Compound & Space group & Method & Remark & Estimated bandgap [eV] \\
\hline
monoclinic Cu$_3$(SeO$_3$)$_2$Cl$_2$ & C2/m & ML-r2SCAN+rVV10 & - & 1.06 \\
Nb4NiIr & Fd-3m & ML-r²SCAN & - & 0.00 \\
triclinic K$_2$Y$_2$IrW$_2$O$_{13}$ & P$\bar{1}$ & ML-r2SCANh & - & 1.83 \\
monoclinic Ca$_6$IrSb & C2/m & ML-r2SCAN+rVV10 & - & 0.00 \\
hexagonal KAsS$_2$ & P6$_3$/mmc & ML-r²SCAN & - & 1.46 \\
rhombohedral Li$_2$PtAl$_3$O$_6$ & R$\bar{3}$m & ML-r²SCAN & - & 0.00 \\
tetragonal Ge$_4$As$_2$HF & P$\bar{4}$m2 & ML-r²SCAN & - & 0.45 \\
triclinic Na$_2$LiTi$_3$H$_3$F$_{18}$ & P1 & ML-r²SCAN & - & 5.10 \\
Zn3AsTe2 & Cmc21 & ML-r²SCAN & - & 0.00 \\
trigonal ScSb$_6$S$_4$ & P$\bar{3}$m1 & ML-r²SCAN & - & 0.00 \\
trigonal Rb$_3$Er$_2$Cl$_9$ & P$\bar{3}$m1 & ML-r2SCAN+U & 4f levels left out & 5.28 \\
monoclinic NaMnP$_2$O$_7$ & P2$_1$ & ML-r2SCAN+U & - & 1.50 \\